Estimated by a model fitted to DFT

formula & method & remark & ideal work of separation (W$_{sep}$) [J/m^2] \\
\hline
potassium hexachloroplatinate (110) covered by ThNi$_2$ (10$\bar{1}$0) & estimated r2SCAN+rVV10 & this method failed a lab check: work of separation & 2.48 \\
titanium monoxide (201) covered by dimolybdenum nitride (001) & estimated r2SCAN+rVV10 & - & 2.94 \\
RbSmS$_2$ (0001) covered by LaZn$_5$ (10$\bar{1}$0) & estimated r2SCAN+rVV10 & this method failed a lab check: work of separation & 0.37 \\
TbZn (100) covered by yttrium tetraboride (001) & estimated r2SCAN+rVV10 & - & 3.99 \\
magnesium sulfide (100) covered by beryllium (0001) & estimated r2SCAN+rVV10 & this method failed a lab check: work of separation & 0.41 \\
silicon (100) covered by barium tungstate (112) & estimated r2SCAN+rVV10 & - & 1.05 \\
yttrium hexaboride (110) covered by LaRh (001) & estimated r2SCAN+rVV10 & - & 3.71 \\
silver aluminum telluride (101) covered by YGe (111) & estimated r2SCAN+rVV10 & this method failed a lab check: work of separation & 0.99 \\
indium monotelluride (110) covered by tungsten mononitride (10$\bar{1}$2) & estimated r2SCAN+rVV10 & - & 2.29 \\
Ta$_4$N$_5$ (001) covered by FeNi$_3$ (100) & estimated r2SCAN+rVV10 & - & 2.86 \\
MnIr (101) covered by TiGa$_3$ (001) & estimated r2SCAN+rVV10 & - & 3.86 \\
scandium aluminate (100) covered by rubidium hexachloroplumbate (110) & estimated r2SCAN+rVV10 & - & 0.45 \\